Properties predicted by machine learning (not calculations).

ML-r²SCAN predicts that orthorhombic Ga2 Ni3 Pt3 in Pmmm has a bulk modulus of 217 GPa.
ML-r2SCAN+rVV10 predicts that monolayer ZrS2 on VN(100) has a unrelaxed work of separation of 0.9 J/m².